Surrogate-model predictions for possibly hypothetical materials (not calculations):

Compound & Symmetry & System & Method & Remark & Formation energy with the Fermi level at midgap [eV] \\
\hline
Li$_2$GeO$_3$ & Cmc2$_1$ & Zn-on-Li substitution, in the growth limit that most favours this defect & ML-r²SCAN with HSE06 band edges & further charges may be stable & -0.19 \\
GeSeS & P2$_1$/c & Dy-on-Ge substitution, in the growth limit that most favours this defect & ML-r²SCAN+rVV10 with HSE06 band edges & further charges may be stable & 2.02 \\
SnSe$_2$ & Ibam & Mn-on-Sn substitution, in the growth limit that most favours this defect & ML-r²SCAN+rVV10 with HSE06 band edges & further charges may be stable & 0.97 \\
HfS$_3$ & P2$_1$/m & Sb-on-S substitution, in the growth limit that most favours this defect & ML-r²SCAN+rVV10 with HSE06 band edges & further charges may be stable & 2.07 \\